These calculated values have been blurred a little, so none is exact.

The entry for Co migration by the interstitial mechanism in YOF (R-3m, rhombohedral, charge +1, unpaired electrons: 2) (remark: In r2SCAN the search met a form with two or more host atoms on other elements' sites, 1.6 eV under the path's top) records the approximate r2SCAN meta-GGA upper-bound migration barrier for 3D percolation as 2.79 eV.
For crystalline Nb3Ti on top of a-Al2O3 (remark: a learned potential made the glass), the approximate r2SCAN meta-GGA unrelaxed work of adhesion is 3.4 J/m².
Within the approximate r2SCAN meta-GGA approximation, the dopant energy at the interface relative to that in bulk Al0.25Ga0.75N for the Al0.25Ga0.75N/GaN(0001) heterojunction with an interfacial S_N defect (2.85×10¹⁴ per cm²) takes the value -0.19 eV.
Method: approximate r2SCAN+rVV10 with HSE06 band edges; property: conduction band lineup (PtSeTe measured from Mo0.25W0.75Te2); structure: PtSeTe on Mo0.25W0.75Te2; value: about 0.4 eV.
In approximate HSE06 hybrid DFT, the maximum saddle-point energy of jumps in which the solute moves associated with migration of the F_O–V_O pair in bixbyite scandium(III) oxide (singly positive) (remark: At the highest saddle the closed shell isn't the lowest electronic state) is 2.27 eV.
The predicted rigid work of separation for the MoSi2N4 monolayer/Ag (110) interface, using approximate r2SCAN+rVV10, is about 0.81 J/m².
According to approximate HSE06 hybrid DFT, the energy barrier for migration along [0 0 1] for diffusion of interstitial molybdenum in orthorhombic disilicon dinitride oxide (doubly positive, unpaired electrons: 4) equals about 0.37 eV.
If you need the rigid work of separation for the PtTe2 monolayer/Pb (100) interface, approximate r2SCAN+rVV10 gives about 0.2 J/m².
For reference, the approximate r2SCAN meta-GGA energy barrier for three-dimensional migration for diffusion of interstitial arsenic in bixbyite indium sesquioxide (net charge +5) (remark: r2SCAN's barrier changed by -0.31 eV from the smaller supercell to the larger, so it may not be converged in the cell's size; In r2SCAN a form with the displaced host atom further from the guest, or the host further rearranged, lies up to 0.2 eV below the lowest compact form) is 0.70 eV.
Within the approximate r2SCAN meta-GGA approximation, the lowest obtained energy ΔE_min at 5.67 Å defect spacing and charge 0, measured from the closest-pair configuration for the silicon–zinc complex (Si_Ga–Zn_Ga) in zinc blende gallium(III) arsenide takes the value about 0.1 eV.
Based on approximate HSE06 hybrid DFT, the pairing energy (positive = bound) for neutral pair from neutral constituents for the silicon–vacancy complex (Si_Ga–V_Ga) in indium gallium zinc oxide (P2/m, No. 10, an ordered alloy) (remark: Si_Ga–v_Ga can rearrange into a lower defect; the host may rearrange around v_Ga(0); v_Ga can rearrange into a lower defect) is estimated at 2.3 eV.
The short answer is that the approximate HSE06 + SOC valence band lineup (ZnSe0.75Te0.25 measured from MgSe) for a ZnSe1−xTex (x = 0.25)/MgSe heterostructure, (001) orientation, at the in-plane lattice constant of InP is about 1.4 eV.
For the pairing energy (positive = bound) for Al_Si^• + S_O^•• ⇌ (Al_Si-S_O)^••• for Al on Si's site next to S on O's site in α-quartz SiO2 (P3221) (remark: Al_Si–S_O(+3) may not be converged; S_O(+2) may not be converged; the host may rearrange around S_O(+2)), the approximate PBE0 value is 4.1 eV.
